ML estimates for materials that may not exist (not first-principles results)

* Gd9Tm3Bi2O24 (F-43m): ML-r2SCAN unscreened plasma frequency 0.91 eV
* Au7 Mn1 (Fm-3m): ML-r2SCAN unscreened plasma frequency 6.38 eV
* Cr4 Mn12 Ta1 V3 (R3m): ML-r2SCAN unscreened plasma frequency 1.64 eV
* Ir3AsP (I4/mmm): ML-r2SCAN unscreened plasma frequency 5.15 eV
* MnCo2Pt2 (P4/m): ML-r2SCAN unscreened plasma frequency 4.46 eV
* ZrAsSeS (P21/m): ML-r2SCAN+rVV10 unscreened plasma frequency 2.08 eV
* Bi3 Pt1 Sn1 (C2/m): ML-r2SCAN+rVV10 unscreened plasma frequency 3.51 eV
* Bi4 Cd3 Sr2 (Pbam): ML-r2SCAN, from the Fermi surface mean free-carrier plasma frequency ωpl 2.05 eV
* Zr2ScTiV2B12 (P1): ML-r2SCAN unscreened plasma frequency 3.57 eV
* Al2 Au3 Cu2 Pt2 Zn1 (P-3m1): ML-r2SCAN unscreened plasma frequency 7.04 eV
* Mo19 Nb3 Si6 Zn1 (Pmmm): ML-r2SCAN unscreened plasma frequency 4.38 eV
* Ir1 Sb2 Si1 Sr1 (I-4m2): ML-r2SCAN unscreened plasma frequency 3.81 eV
* Al6 C2 N1 O2 (P-3m1): ML-r2SCAN unscreened plasma frequency 3.12 eV
* Mn8 Rh1 (I4/mmm): ML-r2SCAN unscreened plasma frequency 3.29 eV
* Ag1 Pd2 Te2 (C2/m): ML-r2SCAN unscreened plasma frequency 4.21 eV
* MgPtGa5 (P4/mmm): ML-r2SCAN unscreened plasma frequency 6.89 eV